Estimates, from a fitted model

# ML-estimated rigidity [GPa]
intermetallic DySnCo4 | 51
intermetallic Dy2SnPd2 | 34
Ge2V2O | 57
VSiB2 (Pbam, No. 55) | 180
tin palladium oxide (Sn2PdO3) | 31
Na3Tl2P2F15 | 11
As2BeGe | 55
Cr2MnGe2S6O | 29
rhodium aluminum oxide (Rh2AlO) (P6_3/mmc, No. 194) | 90
Ti3Si0.59Ge0.41C2 | 130
Zr5Ge2P2 | 80
Hf0.9C0.1N0.95 | 180
Al2VGa | 90
lead nickel vanadate (PbNi2V2O8) (I4_1cd, No. 110) | 45
Ba0.42Ni4Sb8Sn4 | 43
TaBi3O7 | 50